Estimates for ideal, clean interfaces

Task: estimate the ML-estimated r2SCAN+rVV10 result for Fm-3m NaBr (110) on P63/mmc InGaO3 (11-20).
Answer: work of separation (WoS) 0.75 J m-2

Task: estimate the ML-estimated r2SCAN+rVV10 result for P21/m Ir4Si5 (100) on R-3m GaGeTe (0001) (remark: this method failed a lab check: work of separation).
Answer: work of separation (WoS) 0.5 J m-2